Estimates for ideal, clean interfaces

With estimated r2SCAN+rVV10, we obtain for WC-type ZrTe (10-11) on cubic HfB₁₂ (110) a work of separation of 3.5 J/m².

With estimated r2SCAN+rVV10, we obtain for monoclinic ZrTe₃ (001) on cubic CuI (100) (remark: this method failed a lab check: work of separation) a work of separation of 0.3 J/m².

Calculations on C2/m Sb2AsS2(20-1) on P-3m1 CaI2(0001) with estimated r2SCAN+rVV10 yield a work of separation of 0.2 J/m².

Calculations on Zr(0001) on Ta2O5(110) (B-type pentoxide structure) with estimated r2SCAN+rVV10 (remark: this method failed a lab check: a work of adhesion's change between two substrates) yield a work of separation of 2.5 J/m².